compound; space group; case; theory; remark; result
NiGa on ZnO(000-1); -; -; ML-r²SCAN with HSE06 band edges; this method failed a lab check; Schottky barrier Φn -0.2 eV
KAlSi; P63/mmc; (10-13) surface; ML-r²SCAN; -; E_vac − E_VBM 2.8 eV
β-AlIn0.5Ga0.5O3/β-Al1.5Ga0.5O3 heterojunction on β-Al1.25Ga0.75O3(001); -; -; an ML model of a dielectric-dependent hybrid with spin–orbit coupling; this method failed a lab check; band offset CBM(β-Al1.5Ga0.5O3) − CBM(β-AlIn0.5Ga0.5O3) 1.4 eV
Ca2V2O7(100) covered by Li2PdO2(011); -; -; ML-r²SCAN+rVV10; this method failed a lab check; ideal work of separation (W_sep) 0.9 J/m2
KBaRhH6; F-43m; -; ML-r²SCAN; -; static k value 8
Sr2Li2Al3IO11; P1; vacancy on the O sublattice; ML-HSE; further charges may be stable; (+/0) defect level above the top of the valence band 1.8 eV
Fm-3m Ar(110) on R-3m RbPrSe2(10-14); -; -; ML-r²SCAN+rVV10; this method failed a lab check; ideal work of separation (W_sep) 0.1 J/m2
non-crystalline MgSiAlOx (Mg:Si:Al = 44:44:12); -; -; ML-r²SCAN; a learned potential made the glass; estimated Eg (with band tails) 4.2 eV
monolayer MoSSe (S side down)/Pb(110) interface; -; -; ML-r²SCAN+rVV10 with HSE06 band edges; this method failed a lab check; Schottky barrier Φn 0.2 eV
Cs2ZrAs2; Ibam; temperature: 300; ML-r²SCAN; -; isotropic average of the lattice thermal conductivity tensor at 300 K without isotopic disorder (phonon Boltzmann equation, r2SCAN meta-GGA) 0.8 W/m·K
WSi2 deposited on BP(110); -; -; ML-r²SCAN; -; specific interface energy γi 2.4 J/m2
chromium heminitride; P2/c; -; ML-GGA-PBEsol; -; electrical resistivity at 300 K 92 μΩ-cm